Output of a DFT surrogate (not simulated directly)

We ran ML-r2SCAN+rVV10 with HSE06 band edges on Pmc21 AlInN2(100) [wurtzite (11-20)] on P-1 Te3SeO8(001) and found that its valence offset (film less substrate) is 0.77 eV.